Machine-learning estimates (not simulated directly)

With ML-DFT (r2SCAN), we obtain for the (100) face of monoclinic magnesium zirconium carbide (Mg31ZrC48) [Cm, no. 8] an ionization energy of 3.37 eV.
Calculations on a (10-1)-oriented monoclinic Nb12WO33 surface with ML-r²SCAN+rVV10 yield an ionization energy of 6.44 eV.
Calculations on the (010) surface of AtH46C26BrO2 [P1] with ML-DFT (r2SCAN) yield an ionization energy of 4.61 eV.
With ML-DFT (r2SCAN), we obtain for a (111)-oriented monoclinic CaAcGaTiO6 surface [P2_1/m, no. 11] an ionization energy of 6.23 eV.